Machine-learning estimates, not calculations

With ML-predicted HSE, we obtain for the P–N complex (P$_\text{As}$–N$_\text{i}$) in cubic BAs (F$\bar{4}$3m) a binding energy of the complex for Fermi level at the valence band maximum (positive if bound) of 0.62 eV.
With surrogate HSE, we obtain for the Zr–H complex (Zr$_\text{Hf}$–H$_\text{i}$) in o-HfO$_2$ (Pca2$_1$) a binding energy of the complex for Zr$_\text{Hf}^{0}$ + H$_\text{i}^{-1}$ -> (Zr$_\text{Hf}$-H$_\text{i}$)$^{-1}$ (positive if bound) of 0.11 eV.